Estimates, from a fitted model

For each compound: ML-estimated highest phonon frequency ω_max [cm-1]; ML-estimated Debye temperature [kelvin]
ErGa3(BO3)4 is 1400, 592
InGeTe is 250, 183
Sr3I3As is 150, 185
Y0.1Zr0.9C0.87 is 580, 661
P0.44Sb1.56O3 is 980, 262
Pt5Pd8Bi3Y3 is 210, 221
In0.05Al0.95N is 780, 879
NiCr2C2 is 770, 590
NaNb(GeO3)3 is 990, 412
Na3K2SiAs3 [Pnma] is 420, 243
MnLi2Te2SeO9 is 850, 352
CoGdO3 is 670, 463
Rh5Ge4 is 300, 337
cadmium nitride is 470, 279
calcium dioxide is 900, 556
CuSrS2 is 340, 295
Mn3As2H24O8N12 is 2900, 341
HoLiS2 is 320, 312
TbSc3O6 [R-3] is 690, 579
RbScP2H4O9 is 2600, 403
Co2Sc2Y3Sb2P2 is 340, 346
Co2.25Rh0.75Ni is 270, 429
Cu3CaF8 is 570, 389
BaTi2MnF12 is 680, 321